Ba2AlSbTe5 (Pnma, no. 62) was studied in ML-r²SCAN+rVV10, where its B/G equals 1.8.